Estimated by a model fitted to DFT

compound; theory; remark; work per unit area to separate the interface into two free surfaces [J m-2]
film of Ti3Al(0001) on AlAsO4(0001); surrogate r²SCAN+rVV10; this method failed a lab check: work of separation; 3.67
P6422 TaSi2(10-10) on Fm-3m CdF2(110); surrogate r²SCAN+rVV10; this method failed a lab check: work of separation; 2.13
film of NiTe2(0001) on Fe(110); surrogate r²SCAN+rVV10; -; 2.26
film of ThP(100) on PdHg(110); surrogate r²SCAN+rVV10; -; 1.77